Rough figures, taken from calculations and perturbed at random.

Approximate r²SCAN+rVV10 with HSE06 band edges puts the Ec(HfSSe) - Ec(PtTeS) for HfSSe/PtTeS bilayer at about 0.6 eV.
The approximate HSE data give the migration barrier along [0 1 0] for diffusion of interstitial Ca in ordered crystalline IGZO (P2/m, No. 10, charge state +2) as 1.56 eV.
The approximate HSE data give the association energy (positive = bound) for neutral defects for F on O's site next to La on Zr's site in HfZrO4 (Pc, an ordered alloy) as about 4.7 eV.
For a defect pair of a Si substitutional on Zr and a La substitutional on Zr in monoclinic zirconium dioxide (P2₁/c, No. 14) (remark: the host may rearrange around La_Zr–Si_Zr(+2); the host may rearrange around La_Zr(+1)), the association energy (positive = bound) for (La_Zr–Si_Zr)²⁺ from La_Zr¹⁺ + Si_Zr¹⁺ expected from approximate PBE0 is 0.60 eV.
Density functional theory with approximate r²SCAN puts the lowest energy found relative to the nearest-neighbour configuration for defects 2.95 Å apart in charge state -2 for a defect pair of substitutional Mg and substitutional Ge in cubic diamond (carbon) at about -1.90 eV.
System: Ni migration by the vacancy mechanism in Ag (Fm-3m, fcc, on Ag's site, paired with a vacancy of Ag); functional: approximate r²SCAN; impurity-vacancy binding energy (positive for attraction): about 0.08 eV.
When Pt alloyed with F (T = 600 K) is treated with approximate r²SCAN, the free energy of solute segregation to grain boundaries is about -0.4 eV.
The minimum segregation energy for Ag alloyed with Mg (T = 750 K), according to approximate r²SCAN, is about -0.15 eV.
Within the approximate HSE06 (VASP, unrelaxed) approximation, the ΔSBH for electrons for the P-doped Si₀.₅Ge₀.₅/a-Ti₀.₅₀(Si,Ge)0.50 junction (wide sample 4, dopant on Si site 3 in layer 5, 4 neighboring Si) takes the value about -0.39 eV.
Our approximate HSE estimate of the metastable E_CBM - E(4+/3+) for a defect pair of a N vacancy defect and a Si substitutional on Al in aluminum nitride (remark: Si_Al–v_N(+4) may not be converged) is 4.55 eV.
Approximate r²SCAN predicts the 3D migration energy barrier Em for diffusion of interstitial Pt in zinc telluride (charge state 0) to be 0.5 eV.
If approximate r²SCAN is used for a defect pair of a N substitutional on O and a N substitutional on O in rhombohedral LAO (R-3c, No. 167), the resulting lowest energy found relative to the nearest-neighbour configuration for defects 3.57 Å apart in charge state -2 is -0.08 eV.
Approximate HSE predicts the association energy (positive = bound) for (Hf_Si–Hf_Si)¹⁻ from Hf_Si¹⁻ + Hf_Si⁰ for a defect pair of a Hf substitutional on Si and a Hf substitutional on Si in beta-silicon nitride to be 0.44 eV.
Based on approximate HSE, the energy barrier for migration within the (0 0 1) plane for diffusion of interstitial Cr in bulk 2H-tungsten disulfide (P6₃/mmc, No. 194, charge state +1, unpaired electrons: 5) is estimated at 0.4 eV.
As for a CdS/InₓGa₁₋ₓAs (x = 0.5) heterostructure grown on InP(110) (remark: this method failed a lab check: barrier for electrons), the Ec(In₀.₅Ga₀.₅As) - Ec(CdS) with approximate HSE06 with spin–orbit coupling comes out at -0.01 eV.
Note on a defect pair of a N substitutional on O and a F substitutional on O in hexagonal lanthana (P-3m1, No. 164) (remark: F_O–N_O(+2) has rearranged away from the named sites; the host may rearrange around F_O–N_O(+2); F_O–N_O(+1) is lower with its parts further apart): E_CBM - E(2+/1+) with approximate HSE is 3.57 eV.
